Machine-learning estimates, not calculations

BAsO4(100) (I-4) covered by CuRhO2(10-14) (R-3m)
functional: ML-estimated r2SCAN+rVV10
work of separation: 1.2 J/m²

Sn(100) on top of N-terminated TaN(10−12) (tungsten carbide structure)
functional: ML-estimated r2SCAN+rVV10
remark: this method has passed no lab check, and failed one on pairs that react
work of separation: 1.2 J/m²

R-3m PtCoO2(0001) on Pm-3m TaIr3(111)
functional: ML-estimated r2SCAN+rVV10
work of separation: 6.5 J/m²

P63/mmc Nb4AlC3(0001) on Fd-3m PrPt2(110)
functional: ML-estimated r2SCAN+rVV10
work of separation: 3.9 J/m²

Rh(110) (Fm-3m) covered by NbAu2(11-20) (P6/mmm)
functional: ML-estimated r2SCAN+rVV10
work of separation: 4.6 J/m²

Ir(110) (Fm-3m) covered by TaIrTe4(001) (Pmn21)
functional: ML-estimated r2SCAN+rVV10
work of separation: 1.9 J/m²

W(110) (Im-3m) covered by Cr5B3(101) (I4/mcm)
functional: ML-estimated r2SCAN+rVV10
work of separation: 5.8 J/m²

NiAs(10-10) (P63/mmc) covered by Pd5B2(201) (C2/c)
functional: ML-estimated r2SCAN+rVV10
work of separation: 2.2 J/m²

AlN(0001)B (P63mc) covered by HfW2(111) (Fd-3m)
functional: ML-estimated r2SCAN+rVV10
remark: this method failed a lab check: work of separation
work of separation: 3.9 J/m²

Pnma YF3(010) on C2/c BiVO4(11-1)
functional: ML-estimated r2SCAN+rVV10
work of separation: 0.3 J/m²

Fm-3m LaH2(111) on Fm-3m Al(100)
functional: ML-estimated r2SCAN+rVV10
work of separation: 1.6 J/m²

Pd(001) on top of Li2O(111) (antifluorite structure)
functional: ML-estimated r2SCAN+rVV10
remark: this method failed a lab check: a work of adhesion's change between two substrates
work of separation: 1 J/m²

GdTaO4(001) (P2/c) covered by TiAl(001) (P4/mmm)
functional: ML-estimated r2SCAN+rVV10
remark: this method failed a lab check: work of separation
work of separation: 2.4 J/m²

Cu6Sn5(001) (C2/c) covered by Nb3Sn(110) (Pm-3n)
functional: ML-estimated r2SCAN+rVV10
work of separation: 3.7 J/m²

Na(110) on top of ZrSi(210) (FeB structure)
functional: ML-estimated r2SCAN+rVV10
remark: this method has passed no lab check, and failed one on pairs that react
work of separation: 1.1 J/m²

Ba5Sb4(100) (Cmce) covered by CaS(100) (Fm-3m)
functional: ML-estimated r2SCAN+rVV10
work of separation: 0.5 J/m²

CuAlO2(11-20) (R-3m) covered by Ag3Sn(001) (Pmmn)
functional: ML-estimated r2SCAN+rVV10
remark: this method failed a lab check: work of separation
work of separation: 0.8 J/m²

P4/nmm InBi(001) on P42/mnm TaO2(100)
functional: ML-estimated r2SCAN+rVV10
work of separation: 0.7 J/m²

RbF(100) (Fm-3m) covered by LiC(011) (Immm)
functional: ML-estimated r2SCAN+rVV10
work of separation: 0.3 J/m²

BaZrO3(110) (Pm-3m) covered by V3B2(201) (P4/mbm)
functional: ML-estimated r2SCAN+rVV10
remark: this method failed a lab check: work of separation
work of separation: 2.6 J/m²

In(101) (I4/mmm) covered by Co2MnSi(110) (Fm-3m)
functional: ML-estimated r2SCAN+rVV10
work of separation: 2.2 J/m²

CdS(100) (F-43m) covered by CaZrO3(100) (Pnma)
functional: ML-estimated r2SCAN+rVV10
work of separation: 0.7 J/m²

Fm-3m Ag(111) on I41/a CaMoO4(101)
functional: ML-estimated r2SCAN+rVV10
remark: this method failed a lab check: work of separation
work of separation: 0.6 J/m²

PbTi3O7(101) (P21/m) covered by Co2MnSi(111) (Fm-3m)
functional: ML-estimated r2SCAN+rVV10
remark: this method failed a lab check: work of separation
work of separation: 1.7 J/m²